Approximate values: calculated results with some random noise added.

For migration of the $\mathrm{N_{O}}$–$\mathrm{V_{O}}$ pair in monoclinic ZrO$_2$ (P2$_1$/c, charge state +1), approximate HSE06 hybrid DFT gives the maximum E$_{saddle}$ among steps that move the dopant as 1.72 eV.
Evaluating the shift in band alignment of GaP with respect to silicon for substitutional C on the Si site at the GaP/Si(001) interface (0.84×10¹⁴/cm²) with approximate r2SCAN meta-GGA gives about 0.0 eV.
Approximate HSE06 + SOC ΔE$_c$ (In$_{0.0625}$Al$_{0.875}$Ga$_{0.0625}$As$_{0.1875}$Sb$_{0.8125}$ relative to Al$_{0.5625}$Ga$_{0.4375}$As$_{0.0625}$Sb$_{0.9375}$) for the Al$_{0.5625}$Ga$_{0.4375}$As$_{0.0625}$Sb$_{0.9375}$/In$_{0.0625}$Al$_{0.875}$Ga$_{0.0625}$As$_{0.1875}$Sb$_{0.8125}$ heterojunction on GaSb(110): -0.02 eV.
The segregation energy from bulk Si$_{0.5}$Ge$_{0.5}$ obtained with approximate r2SCAN meta-GGA for In in place of Ge or Si at the interface of Si0.5Ge0.5 on Si(111) (1.95×10¹⁴ per cm²) (remark: the alloy is an ordered stand-in) is 0.01 eV.
We consider Cl migration by the vacancy mechanism in Y3Al5O12 (Ia-3d, garnet, on O's site, paired with a vacancy of O, charge +1) (remark: At the highest saddle the closed shell isn't the lowest electronic state), for which the approximate r2SCAN meta-GGA maximum E$_{saddle}$ among steps that move the dopant is 2.9 eV.
